These calculated values have been blurred a little, so none is exact

Q: What does approximate HSE give for a hydrogen interstitial in cubic zinc(II) sulfide?
A: The E(-/+) - E_VBM is 2.38 eV.

Q: What does approximate HSE give for the carbon–magnesium complex (C_O–Mg_Hf) in hafnium zirconate [Pc, No. 7] (an ordered alloy) (remark: the host may rearrange around C_O–Mg_Hf(+4); C_O–Mg_Hf(+4) may not be converged)?
A: The E(2+/4+) - E_VBM is 2.51 eV.

Q: What does approximate HSE give for the indium–sulfur complex (In_Hf–S_O) in monoclinic hafnium dioxide (remark: In_Hf–S_O(+5) can rearrange into a lower defect; In_Hf–S_O(+5) may not be converged; a level of In_Hf–S_O may be missing)?
A: The E(3+/5+) - E_VBM is 0.98 eV.

Q: What does approximate HSE give for the arsenic–fluorine complex (As_Si–F_i) in low quartz (silicon(IV) oxide) (remark: the host may rearrange around As_Si–F_i(-2))?
A: The E(2-/0) - E_VBM is 5.29 eV.

Q: What does approximate HSE give for the silicon–vacancy complex (Si_Al–V_Al) in θ-aluminium oxide [C2/m, No. 12] (remark: the host may rearrange around Si_Al–v_Al(+2); the host may rearrange around Si_Al–v_Al(+1))?
A: The E(+/2+) - E_VBM is 0.72 eV.

Q: What does approximate HSE give for the carbon–carbon complex (C_S–C_S) in 2H-tungsten(IV) sulfide?
A: The E(-/0) - E_VBM is 0.21 eV.

Task: estimate the approximate HSE result for Se on P's site next to a vacancy of In in zinc-blende InP [F-43m] (remark: Se_P–v_In can rearrange into a lower defect).
Answer: E(2-/-) - E_VBM 0.46 eV

Q: What does approximate HSE give for the titanium–carbon complex (Ti_Si–C_i) in 4H-carborundum?
A: The E(0/2+) - E_VBM is 0.98 eV.

Task: estimate the approximate HSE result for the silicon–vacancy complex (Si_Zr–V_O) in m-zirconium oxide.
Answer: E(2-/-) - E_VBM 5.21 eV

Q: What does approximate HSE give for Be on Ga's site next to Zn on Ga's site in CuAu-I ordered InGaAs2 [P-4m2] (an ordered alloy) (remark: at or just beyond a band edge in HSE06)?
A: The E(2-/0) - E_VBM is -0.5 eV.

Task: estimate the approximate HSE result for the oxygen vacancy in rutile tin(IV) oxide [P4_2/mnm, No. 136].
Answer: E(+/2+) - E_VBM 2.36 eV

Q: What does approximate HSE give for the magnesium–zinc complex (Mg_Cu–Zn_Cu) in dicopper oxide [Pn-3m, No. 224] (remark: the host may rearrange around Mg_Cu–Zn_Cu(+1))?
A: The E(+/2+) - E_VBM is 0.45 eV.

Task: estimate the approximate HSE result for the aluminum–germanium complex (Al_Y–Ge_Y) in C-type yttrium(III) oxide.
Answer: E(+/2+) - E_VBM 1.27 eV

Q: What does approximate HSE give for the copper–sulfur complex (Cu_Zn–S_O) in wurtzite zinc monoxide (remark: Cu_Zn–S_O(+4) may not be converged; Cu_Zn–S_O can rearrange into a lower defect)?
A: The E(2+/4+) - E_VBM is 0.1 eV.

Task: estimate the approximate HSE result for the aluminum–vacancy pair (Al_Si–V_Si) in elemental silicon-I (remark: at or just beyond a band edge in HSE06).
Answer: E(3-/2-) - E_VBM 1.31 eV

Q: What does approximate HSE give for the carbon–vacancy complex (C_As–V_Ga) in zinc-blende gallium monoarsenide [F-43m, No. 216] (remark: C_As–v_Ga(0) can rearrange into a lower defect; the host may rearrange around C_As–v_Ga(0); C_As–v_Ga can rearrange into a lower defect)?
A: The E(-/0) - E_VBM is 0.11 eV.

Q: What does approximate HSE give for the silicon–titanium complex (Si_N–Ti_Si) in β-trisilicon tetranitride [P6_3/m, No. 176]?
A: The E(+/2+) - E_VBM is 1.98 eV.

Q: What does approximate HSE give for a vacancy of N next to interstitial H in wurtzite AlN [P63mc]?
A: The E(-/0) - E_VBM is 5.19 eV.

Task: estimate the approximate HSE result for the boron–germanium complex (B_C–Ge_C) in carbon [Fd-3m, No. 227].
Answer: E(-/0) - E_VBM 1.4 eV

Task: estimate the approximate HSE result for the fluorine–vacancy complex (F_O–V_Ga) in monoclinic gallia.
Answer: E(2-/-) - E_VBM 2.45 eV

Q: What does approximate HSE give for the chlorine–chlorine complex (Cl_S–Cl_S) in 2H-molybdenum(IV) sulfide (remark: Cl_S–Cl_S(+2) has its parts in two layers)?
A: The E(+/2+) - E_VBM is 0.29 eV.

Q: What does approximate HSE give for N on P's site next to a vacancy of P in zinc-blende GaP [F-43m] (remark: N_P–v_P can rearrange into a lower defect)?
A: The E(+/3+) - E_VBM is 0.25 eV.